* MgAlGa2 in Cmcm: ML-DFT (r2SCAN) Im ε_inter at ħω = 2 eV 34
* monoclinic Bi6SnTe3Se2 in C2/m, #12: ML-r2SCAN+rVV10 Im ε_inter at ħω = 2 eV 45
* La12Ge6Al in Im-3: ML-DFT (r2SCAN) Im ε_inter at ħω = 2 eV 20
* monoclinic NiVMo4 in C2/m, #12: ML-DFT (r2SCAN) Im ε_inter at ħω = 2 eV 33
* monoclinic Y2MgN in Cm, #8: ML-r2SCAN+rVV10 Im ε_inter at ħω = 2 eV 11
* tetragonal Pt2Pd2Ce2InGa in P-4m2, #115: ML-DFT (r2SCAN) Im ε_inter at ħω = 2 eV 12
* IrPdAuAl in F-43m: ML-DFT (r2SCAN) Im ε_inter at ħω = 2 eV 18
* orthorhombic Fe2Pd2Al in Cmcm, #63: ML-DFT (r2SCAN) Im ε_inter at ħω = 2 eV 15
* monoclinic ZrSc3I2Cl4 in C2/m, #12: ML-DFT (r2SCAN) Im ε_inter at ħω = 2 eV 5.9
* Mg4IrPtSn2 in P-6m2: ML-DFT (r2SCAN) Im ε_inter at ħω = 2 eV 17
* Mo3Ge2Si4 in C2/m: ML-DFT (r2SCAN) Im ε_inter at ħω = 2 eV 15
* orthorhombic La2CoGe3 in Fmmm, #69: ML-DFT (r2SCAN) Im ε_inter at ħω = 2 eV 18
* tetragonal TeOCl in P4/nmm, #129: ML-r2SCAN+U+rVV10 Im ε_inter at ħω = 2 eV 1.2
* hexagonal Ti2Cr3Sn in P6222, #180: ML-DFT (r2SCAN) Im ε_inter at ħω = 2 eV 25
* cubic Hf3Pt in Fm-3m, #225: ML-DFT (r2SCAN) Im ε_inter at ħω = 2 eV 26
* monoclinic Sc3Zr2TaN6 in C2/m, #12: ML-DFT (r2SCAN) Im ε_inter at ħω = 2 eV 1.8
* orthorhombic Sr5Ca in Amm2, #38: ML-DFT (r2SCAN) Im ε_inter at ħω = 2 eV 5.3
* SbPdGe in P213: ML-DFT (r2SCAN) Im ε_inter at ħω = 2 eV 30
* tetragonal CrNbGe in P4/nmm, #129: ML-DFT (r2SCAN) Im ε_inter at ħω = 2 eV 24
* Ca2IrGe10 in Pbam: ML-DFT (r2SCAN) Im ε_inter at ħω = 2 eV 22
* BaHfMg2Ti7SiNi in Pm: ML-DFT (r2SCAN) Im ε_inter at ħω = 2 eV 21
* tetragonal TiS in P42mc, #105: ML-DFT (r2SCAN) Im ε_inter at ħω = 2 eV 19
* Ti3Ag2Ga in Cmmm: ML-DFT (r2SCAN) Im ε_inter at ħω = 2 eV 18
* BaZn3In3PtAu13 in Pmm2: ML-DFT (r2SCAN) Im ε_inter at ħω = 2 eV 14